Within ML-r2SCAN, Li₄Be₃(AsO₄)₃F in P4̄3n, cubic (at 300 K) is found to have a lattice thermal conductivity κ_pure of isotopically pure material of 13.9 W/mK.